Approximate values from a learned model

Calculations on Ti(0001) deposited on orthorhombic perovskite-type CaZrO3(001) with ML-r2SCAN+rVV10 (remark: this method failed a lab check) yield an ideal work of separation of 2.56 J/m2.

With ML-r2SCAN+rVV10, we obtain for Pd(001) deposited on scheelite-type BaWO4(101) (remark: this method failed a lab check) an ideal work of separation of 0.71 J/m2.

With ML-r2SCAN+rVV10, we obtain for Cd(0001) deposited on rock salt-type NbC(001) (remark: this method failed a lab check) an ideal work of separation of 1.09 J/m2.

Calculations on Cd(0001) deposited on B-terminated aluminium diboride-type VB2(0001) with ML-r2SCAN+rVV10 (remark: this method failed a lab check) yield an ideal work of separation of 1.68 J/m2.

With ML-r2SCAN+rVV10, we obtain for Cu3Au(111) deposited on CuAl2-type Mo2B(101) (remark: this method failed a lab check) an ideal work of separation of 3.58 J/m2.

Calculations on Fe(110) deposited on B-terminated aluminium diboride-type NbB2(0001) with ML-r2SCAN+rVV10 (remark: this method failed a lab check) yield an ideal work of separation of 4.89 J/m2.

With ML-r2SCAN+rVV10, we obtain for AgMg(110) deposited on ZrO2(100) (polar orthorhombic hafnia type) (remark: this method failed a lab check) an ideal work of separation of 1.23 J/m2.

With ML-r2SCAN+rVV10, we obtain for Pt(111) on Ti2N(110) (anti-rutile structure) (remark: this method failed a lab check) an ideal work of separation of 4.79 J/m2.

With ML-r2SCAN+rVV10, we obtain for Cr(110) on Na2O(111) (antifluorite structure) (remark: this method failed a lab check) an ideal work of separation of 0.55 J/m2.

Calculations on Rh(111) deposited on Ta-terminated TaN(10−12) (tungsten carbide type) with ML-r2SCAN+rVV10 (remark: this method failed a lab check) yield an ideal work of separation of 5.23 J/m2.

With ML-r2SCAN+rVV10, we obtain for NiAl(110) deposited on Ti-terminated tetragonal perovskite-type PbTiO3(100) (remark: this method failed a lab check) an ideal work of separation of 1.27 J/m2.

With ML-r2SCAN+rVV10, we obtain for Ru(0001) deposited on N-terminated ε-Fe2N-type Ta2N(−12−11) (remark: this method failed a lab check) an ideal work of separation of 4.18 J/m2.

Calculations on Ti(0001) deposited on MnP-type NiGe(111) with ML-r2SCAN+rVV10 (remark: this method failed a lab check) yield an ideal work of separation of 4.04 J/m2.

With ML-r2SCAN+rVV10, we obtain for Fe(110) on Sr-ended SrZrO3(101) (orthorhombic perovskite structure) (remark: this method failed a lab check) an ideal work of separation of 1.33 J/m2.

With ML-r2SCAN+rVV10, we obtain for Cu(001) deposited on TiSi2(111) (C49 type) (remark: this method failed a lab check) an ideal work of separation of 2.85 J/m2.

With ML-r2SCAN+rVV10, we obtain for AgMg(110) on WSi2(001) (molybdenum disilicide structure) (remark: this method failed a lab check) an ideal work of separation of 2.27 J/m2.

Calculations on Cr(110) deposited on B-terminated aluminium diboride-type VB2(0001) with ML-r2SCAN+rVV10 (remark: this method failed a lab check) yield an ideal work of separation of 5.18 J/m2.

Calculations on Sb(0001) on BeAl2O4(101) (olivine structure) with ML-r2SCAN+rVV10 (remark: this method failed a lab check) yield an ideal work of separation of 0.36 J/m2.

With ML-r2SCAN+rVV10, we obtain for Ru(0001) on WB(112) (α-MoB structure) (remark: this method failed a lab check) an ideal work of separation of 4.99 J/m2.

With ML-r2SCAN+rVV10, we obtain for Rh(001) deposited on V-terminated aluminium diboride-type VB2(0001) (remark: this method failed a lab check) an ideal work of separation of 6.32 J/m2.

Calculations on Cu(001) deposited on Sr-terminated orthorhombic perovskite-type SrZrO3(101) with ML-r2SCAN+rVV10 (remark: this method failed a lab check) yield an ideal work of separation of 1.07 J/m2.

With ML-r2SCAN+rVV10, we obtain for Re(0001) deposited on HfO2(001) (tetragonal zirconia type) (remark: this method failed a lab check) an ideal work of separation of 1.56 J/m2.

With ML-r2SCAN+rVV10, we obtain for Hf(0001) deposited on Zr-terminated orthorhombic perovskite-type CaZrO3(010) (remark: this method failed a lab check) an ideal work of separation of 2.22 J/m2.

Calculations on Pd(111) deposited on rock salt-type KBr(110) with ML-r2SCAN+rVV10 (remark: this method failed a lab check) yield an ideal work of separation of 0.66 J/m2.

Calculations on Ru(0001) deposited on rock salt-type NbN(110) with ML-r2SCAN+rVV10 (remark: this method failed a lab check) yield an ideal work of separation of 4.26 J/m2.

Calculations on Al3Sc(111) on Si-ended W5Si3(110) (W5Si3 structure) with ML-r2SCAN+rVV10 (remark: this method failed a lab check) yield an ideal work of separation of 2.60 J/m2.

With ML-r2SCAN+rVV10, we obtain for Ni(111) on Nb-ended NbB2(0001) (aluminium diboride structure) (remark: this method failed a lab check) an ideal work of separation of 5.42 J/m2.

Calculations on Os(0001) deposited on wurtzite-type AlN(11−20) with ML-r2SCAN+rVV10 (remark: this method failed a lab check) yield an ideal work of separation of 2.43 J/m2.

Calculations on Ru(0001) deposited on W-terminated CuAl2-type W2B(001) with ML-r2SCAN+rVV10 (remark: this method failed a lab check) yield an ideal work of separation of 6.14 J/m2.

Calculations on CuPd(110) deposited on ThH2-type Pt2Si(100) with ML-r2SCAN+rVV10 (remark: this method failed a lab check) yield an ideal work of separation of 3.34 J/m2.

With ML-r2SCAN+rVV10, we obtain for Cd(0001) on MoC(10−11) (tungsten carbide structure) (remark: this method failed a lab check) an ideal work of separation of 1.95 J/m2.

With ML-r2SCAN+rVV10, we obtain for Ce(111) deposited on anti-rutile-type Ti2N(110) (remark: this method failed a lab check) an ideal work of separation of 2.91 J/m2.